Estimates for ideal, clean interfaces

We ran estimated r²SCAN+rVV10 on a Cu2SnTe3(101)/Rh(111) junction and found that its work of separation is 2.42 J/m².